Predictions of a model fitted to DFT for possibly hypothetical materials (not calculations).

ML-r²SCAN+U run on CaO12Ti4Y3 (space group #1) finished: shear modulus μ = 82 GPa
ML-DFT-r2SCAN run on Ba2Ca2CsH5S4Sr2 (space group #139) finished: shear modulus μ = 24.2 GPa
ML-r²SCAN+rVV10 run on AsLa3Se (space group #62) finished: shear modulus μ = 30.6 GPa
ML-DFT (LDA) run on Fe2Ge2Sb3As3 (space group Cm) finished: shear modulus μ = 73 GPa